{"compound": "amorphous Zr69Ba31 at 2.266 g/cm³", "method": "ML-r²SCAN+rVV10", "remark": "a learned potential made the glass", "Young's modulus (Y) [GPa]": 35.0}
{"compound": "Fe4Co2Cu3Se3O6", "space_group": "P21/c, No. 14", "method": "ML-r²SCAN+rVV10", "incompressibility [GPa]": 87}
{"compound": "monolayer SnO on Pt(100)", "method": "ML-r²SCAN+rVV10", "ideal work of separation (unrelaxed) [J/m^2]": 2.82}
{"compound": "Mn3Fe8O16", "space_group": "Ama2, No. 40", "system": "neutral Fe vacancy, Fe-rich conditions", "method": "ML-r²SCAN+U", "defect formation energy [eV]": 3.65}